Surrogate-model predictions

## film of hexagonal Co(0001) on orthorhombic Ru₄Si₃(010)
ML-predicted r2SCAN+rVV10 results
work of separation: 4.4 J m⁻²

## film of cubic AcH₂(111) on tetragonal FePt(001)
ML-predicted r2SCAN+rVV10 results
work of separation: 2.2 J m⁻²

## film of hexagonal SrPd₅(101̄0) on hexagonal Ta₂AlC(0001)
ML-predicted r2SCAN+rVV10 results
work of separation: 5 J m⁻²

## film of orthorhombic Pb₃O₄(110) on cubic Rb₂PtCl₆(111)
ML-predicted r2SCAN+rVV10 results
work of separation: 0.3 J m⁻²

## film of fcc Pt(111) on tetragonal Co₂B(101)
ML-predicted r2SCAN+rVV10 results
work of separation: 4.8 J m⁻²

## film of tetragonal BaZrN₂(001) on tetragonal GeO₂(100)
ML-predicted r2SCAN+rVV10 results
work of separation: 0.9 J m⁻²

## P6/mmm LaZn5(10-10) on Fm-3m NaCl(100)
ML-predicted r2SCAN+rVV10 results
remark: this method failed a lab check: work of separation
work of separation: 0.4 J m⁻²

## film of cubic LaMg₂(110) on TiO₂(110) (P4₂/mnm)
ML-predicted r2SCAN+rVV10 results
remark: this method failed a lab check: work of separation
work of separation: 2.3 J m⁻²

## film of hcp Lu(0001) on tetragonal WSi₂(101)
ML-predicted r2SCAN+rVV10 results
work of separation: 3.9 J m⁻²

## film of rhombohedral As(0001) on cubic SiC₂N₄(110)
ML-predicted r2SCAN+rVV10 results
remark: this method failed a lab check: work of separation
work of separation: 0.2 J m⁻²

## AgMg(110)/Ti-ended Ti₂AlN(0001)
ML-predicted r2SCAN+rVV10 results
remark: this method has passed no lab check, and failed one on pairs that react
work of separation: 3.3 J m⁻²

## film of orthorhombic Nb₂C(201) on hexagonal Ho(0001)
ML-predicted r2SCAN+rVV10 results
work of separation: 3.7 J m⁻²

## film of hexagonal Zr₅Al₃C(101̄0) on orthorhombic YGe(001)
ML-predicted r2SCAN+rVV10 results
work of separation: 2.1 J m⁻²

## film of monoclinic Bi₂O₃(010) on cubic AgBr(100)
ML-predicted r2SCAN+rVV10 results
work of separation: 0.4 J m⁻²

## film of monoclinic HgCdO₂(111̄) on rhombohedral YOF(0001)
ML-predicted r2SCAN+rVV10 results
work of separation: 0.5 J m⁻²

## Fd-3m NdPt2(100) on Pm-3m SrHg(100)
ML-predicted r2SCAN+rVV10 results
work of separation: 2.3 J m⁻²

## film of δ-Ni₂Si(001) on orthorhombic FeP₂(001)
ML-predicted r2SCAN+rVV10 results
remark: this method failed a lab check: work of separation
work of separation: 3.6 J m⁻²

## film of cubic ZrRu(110) on L12 Ni₃Si(100)
ML-predicted r2SCAN+rVV10 results
work of separation: 4.7 J m⁻²

## film of tetragonal NiF₂(101) on grossite CaAl₄O₇(100)
ML-predicted r2SCAN+rVV10 results
work of separation: 1.1 J m⁻²

## film of C15 YRh₂(100) on perovskite GdGaO₃(100)
ML-predicted r2SCAN+rVV10 results
remark: this method failed a lab check: work of separation
work of separation: 2.2 J m⁻²

## Pnma SrZnO2(101) on I4/mmm Ca2ZnN2(110)
ML-predicted r2SCAN+rVV10 results
work of separation: 0.9 J m⁻²

## Hf(0001)/Si-ended La₂SiO₅(010)
ML-predicted r2SCAN+rVV10 results
remark: this method failed a lab check: a work of adhesion's change between two substrates
work of separation: 1.7 J m⁻²

## Mo(110)/OsO₂(110)
ML-predicted r2SCAN+rVV10 results
remark: this method has passed no lab check, and failed one on pairs that react
work of separation: 4 J m⁻²

## film of cubic RuAl(110) on tetragonal MoO₂(001)
ML-predicted r2SCAN+rVV10 results
work of separation: 2.4 J m⁻²

## film of CsCl-type NdCd(100) on cubic C(100)
ML-predicted r2SCAN+rVV10 results
remark: this method failed a lab check: work of separation
work of separation: 4.5 J m⁻²

## P63/mmc TaS2(0001) on Fm-3m NaCl(100)
ML-predicted r2SCAN+rVV10 results
remark: this method failed a lab check: work of separation
work of separation: 0.3 J m⁻²

## film of orthorhombic Ru₂Si(100) on trigonal SrMg₂Sb₂(0001)
ML-predicted r2SCAN+rVV10 results
remark: this method failed a lab check: work of separation
work of separation: 2.4 J m⁻²

## P42/mnm RuO2(110) on Pnnm RuSb2(010)
ML-predicted r2SCAN+rVV10 results
remark: this method failed a lab check: work of separation
work of separation: 1.5 J m⁻²

## film of L12 CuAu₃(100) on stannite Cu₂CdSnTe₄(001)
ML-predicted r2SCAN+rVV10 results
remark: this method failed a lab check: work of separation
work of separation: 1.4 J m⁻²

## Pm-3m Ca3BiN(110) on P41212 SiO2(100)
ML-predicted r2SCAN+rVV10 results
work of separation: 3.5 J m⁻²

## film of CaCu5-type ThIr₅(112̄1) on hexagonal GaN(101̄0)
ML-predicted r2SCAN+rVV10 results
remark: this method failed a lab check: work of separation
work of separation: 2.9 J m⁻²

## film of α-Al(100) on cubic K₂Pt(110)
ML-predicted r2SCAN+rVV10 results
remark: this method failed a lab check: work of separation
work of separation: 1.8 J m⁻²